Estimates for ideal, clean interfaces

* ZrTe(11$\bar{2}$0) (P$\bar{6}$m2) grown on InBO$_{3}$(10$\bar{1}$4) (R$\bar{3}$c): ML-predicted r2SCAN+rVV10 (remark: this method failed a lab check: work of separation) work of separation 1.5 J/m²
* Ti$_{2}$O$_{3}$(11$\bar{2}$0) (R$\bar{3}$c) grown on Pt$_{3}$Si(11$\bar{1}$) (C2/m): ML-predicted r2SCAN+rVV10 work of separation 2.6 J/m²
* MgWO$_{4}$(010) (P2/c) grown on CoF$_{2}$(100) (P4$_{2}$/mnm): ML-predicted r2SCAN+rVV10 work of separation 0.7 J/m²
* Fm-3m LaSb(100) on Fm-3m LiCl(100): ML-predicted r2SCAN+rVV10 (remark: this method failed a lab check: work of separation) work of separation 0.3 J/m²
* TaB$_{2}$(10$\bar{1}$1) (P6/mmm) grown on NbRu(101) (P4/mmm): ML-predicted r2SCAN+rVV10 work of separation 4 J/m²
* W(110) (Im$\bar{3}$m) grown on La$_{2}$GeI$_{2}$(0001) (R$\bar{3}$m): ML-predicted r2SCAN+rVV10 (remark: this method failed a lab check: work of separation) work of separation 0.4 J/m²
* P-3m1 Ta2C(0001) on Fd-3m Pd13Te3(111): ML-predicted r2SCAN+rVV10 work of separation 4.3 J/m²
* PrCd(111) (Pm$\bar{3}$m) grown on In$_{6}$WO$_{12}$(0001) (R$\bar{3}$): ML-predicted r2SCAN+rVV10 (remark: this method failed a lab check: work of separation) work of separation 2.3 J/m²
* Pb(110) (Fm$\bar{3}$m) grown on Rh$_{2}$S$_{3}$(010) (Pbcn): ML-predicted r2SCAN+rVV10 (remark: this method failed a lab check: work of separation) work of separation 1.5 J/m²
* Sb$_{2}$Te(0001) (P$\bar{3}$m1) grown on NaRhO$_{2}$(10$\bar{1}$4) (R$\bar{3}$m): ML-predicted r2SCAN+rVV10 (remark: this method failed a lab check: work of separation) work of separation 0.7 J/m²
* FeNi(100) (P4/mmm) grown on LaMg$_{2}$(100) (Fd$\bar{3}$m): ML-predicted r2SCAN+rVV10 work of separation 3 J/m²
* Re(0001)/WO$_{3}$(001) stack: ML-predicted r2SCAN+rVV10 (remark: this method failed a lab check: a work of adhesion's change between two substrates) work of separation 1.1 J/m²
* HfO$_{2}$(100) (Pca2$_{1}$) grown on TbN(100) (Fm$\bar{3}$m): ML-predicted r2SCAN+rVV10 work of separation 1.9 J/m²
* BN(0001) (P6$_{3}$/mmc) grown on SrMg$_{2}$Bi$_{2}$(0001) (P$\bar{3}$m1): ML-predicted r2SCAN+rVV10 work of separation 0.4 J/m²
* NiSi(011) (Pnma) grown on TlInS$_{2}$(0001) (P6$_{3}$/mmc): ML-predicted r2SCAN+rVV10 (remark: this method failed a lab check: work of separation) work of separation 0.5 J/m²
* Fd-3m Bi2Ir2O7(110) on Pnma TiSi(110): ML-predicted r2SCAN+rVV10 work of separation 3.7 J/m²